Estimates, from a fitted model

Columns: ML-estimated static dielectric constant; ML-estimated Debye temperature [kelvins]
Nd1 O12 Sr3 Ta3 28, 396
BaBrCl (barium bromide chloride) 8, 197
B3 Cu4 O10 Pr1 9, 455
B3 Gd1 O10 Sr4 11, 408
Gd1 O3 Rh1 16, 414
PbTi₀.₃Ir₀.₇O₃ 62, 265
Ba1 Ge3 Hf1 O9 [P6̄c2] 9, 393
Al1 O6 P1 Zn2 9, 485